Approximate values from a learned model for possibly hypothetical materials (not simulated directly).

Crystal & Space group & Case & Theory & Remark & Result \\
\hline
Na2ZnPtO4 & Pna21 & - & ML-DFT-r2SCAN & - & estimated band gap 1.50 eV \\
ScIr2As2 & I4/mmm & - & ML-DFT-r2SCAN & - & bulk modulus 159 GPa \\
Zr-Hf-Si-O glass (cation ratio Zr:Hf:Si = 48:44:8) & - & - & ML-r2SCAN+rVV10 & a learned potential made the glass & Young's modulus 137 GPa \\
ordered MgSe0.75S0.25 & Pm-3m & - & ML-r2SCAN+rVV10 & - & energy of formation -1.52 eV/atom \\
Li16Nb2ON8 & R-3 & (11-23) surface, from the bulk band edges & ML-DFT-HSE06 & - & ionization energy 4.29 eV \\
ScIn5O8 & R-3m & - & ML-r2SCAN+rVV10 & - & bulk modulus 144 GPa \\
double-layer LuOBr & - & - & ML-r2SCAN+rVV10 & this method failed a lab check & work of separation 0.272 J/m² \\
LaYGa2O6 & I41 & - & ML-DFT-r2SCAN & - & energy of formation -2.95 eV/atom \\
amorphous Hf58Zr24Pb18 oxide & - & - & ML-r2SCAN+rVV10 & a learned potential made the glass & Young's modulus 110 GPa \\
amorphous Ta0.8Nb0.2O1.52N0.65 on monolayer WSe2 & - & - & ML-r2SCAN with hybrid band edges & a learned potential made the glass; this method failed a lab check & electron barrier -0.24 eV \\
Ba3LaCr2Ti2O12 & P1 & - & ML-DFT-r2SCAN & - & bulk modulus 175 GPa \\
Hf2FeN & P63/mmc & - & ML-r2SCAN, quasi-harmonic to first order & - & mean linear thermal expansion at 300 K by r2SCAN 7.2 10⁻⁶/K \\
NbZr2Si6 & C2 & - & ML-DFT-r2SCAN & - & energy of formation -0.57 eV/atom \\
HfZrCuIn & P4mm & - & ML-DFT-r2SCAN & - & shear modulus 46.8 GPa \\
Sr3Ce3NpN8 & R-3m & - & ML-DFT-HSE06 & - & estimated band gap 2.27 eV \\
(111) Sn2GeF6 surface & P-1 & from the bulk band edges & ML-DFT-r2SCAN & - & ionization energy 6.32 eV \\